Values estimated by a neural network (not simulated directly)

With ML-DFT-r2SCAN, we obtain for a (150) slab of KBe4 (Cmcm) an E_surf of 0.5 J m⁻².
With ML-DFT-r2SCAN, we obtain for a (101) slab of TaZnGa2 (I-4m2) a N2 adsorption energy (r2SCAN) of -1.2 eV.
With ML-DFT-r2SCAN, we obtain for Be2Te8Mo2H6RuW2 (C2/m) an optical dielectric constant calculated with r2SCAN of 12.
Calculations on Zn9Cd3Ga4Se12S6 (P-1) with ML-r²SCAN+rVV10 (remark: without LO-TO splitting) yield a highest Γ-point phonon frequency of 341 cm^-1.
With ML-DFT-r2SCAN, we obtain for the (10-11) surface of CaAg3Ru4O14 (R-3m) an E_surf of 1.0 J m⁻².
With ML-DFT-r2SCAN, we obtain for TaNiB3 (Cmcm) a formation energy of -0.5 eV atom⁻¹.
With ML-DFT-r2SCAN, we obtain for Mg6Te4SeS (P4122) an optical dielectric constant calculated with r2SCAN of 5.7.
Calculations on the InAlAs (In fraction 0.5)/Ge heterojunction on a (110) GaAs substrate with ML-HSE06 + SOC (remark: this method failed a lab check) yield a valence band offset Ev(first layer) − Ev(second layer) of -0.7 eV.
Calculations on amorphous Si64Ta36 oxynitride with 35% N with an ML model of a learned potential yield a mass density of 4.6 g/cm^3.
With ML-DFT-r2SCAN, we obtain for Sc2K3In3 (Pmmm) a Drude plasma frequency of 2.5 eV.
With ML-DFT-r2SCAN, we obtain for CsMgMnBi2 (P42/mmc) a formation energy of -0.4 eV atom⁻¹.
Calculations on nickel substituting for gallium (Ni(Ga)) in GaAs (P63mc) (optimal growth conditions for forming the defect) with ML-r²SCAN with HSE06 band edges (remark: further charges may be stable) yield an E_form (EF at midgap) of 1.0 eV.
With ML-DFT-r2SCAN, we obtain for GaY on amorphous ZrO2 with 7 O/nm² between them (remark: a learned potential made the glass; this method failed a lab check) an effective work function (EWF) of 3.6 eV.
Calculations on K3B5O8(OH)2 (Fdd2) with ML-DFT-r2SCAN yield a bulk modulus K of 41 GPa.
Calculations on amorphous Ge36Sb13Si12Se29S10 with an ML model of a learned potential yield a mass density of 4.2 g/cm^3.
With ML-DFT-r2SCAN, we obtain for BaMgIrO6 (P-6m2) a predicted VBM–CBM gap of 0.0 eV.